Surrogate-model predictions

estimated HSE06 hybrid DFT run on 3C-SiC, C-vacancy-assisted migration of C-site S, q = 0 finished: migration barrier = 4.29 eV